Surrogate-model predictions

{"compound": "beta-Ga2O3", "space_group": "C2/m", "system": "Mn on Ga's site next to a vacancy of O", "method": "surrogate HSE06", "remark": "shallow levels aren't counted", "trap depth Ec − Et (-/+) [eV]": 0.94}
{"compound": "baddeleyite-type HfO2", "system": "N_O-V_O associate", "method": "ML-predicted HSE06", "remark": "shallow levels aren't counted", "trap depth Ec − Et (+/4+) [eV]": 4.38}
{"compound": "3C-SiC", "space_group": "F-43m", "system": "C_Si-Pd_C associate", "method": "ML-predicted HSE06", "remark": "shallow levels aren't counted", "trap depth Ec − Et (0/+) [eV]": 1.02}
{"compound": "α-Al2O3", "space_group": "R-3c", "system": "Al on O's site next to Fe on Al's site", "method": "estimated HSE06", "remark": "shallow levels aren't counted", "trap depth Ec − Et (3-/2-) [eV]": 0.46}
{"compound": "HfZrO4", "space_group": "Pc", "system": "As on Hf's site next to Be on Hf's site, an ordered alloy", "method": "ML-estimated HSE06", "remark": "shallow levels aren't counted", "trap depth Ec − Et (+/2+) [eV]": 4.85}
{"compound": "ZnO", "system": "Fe_Zn-Fe_Zn associate", "method": "ML-estimated HSE06", "remark": "shallow levels aren't counted", "trap depth Ec − Et (+/2+) [eV]": 1.22}
{"compound": "rutile (TiO2)", "system": "Li_i-N_i associate", "method": "ML-HSE06", "remark": "shallow levels aren't counted", "trap depth Ec − Et (4+/5+) [eV]": 3.01}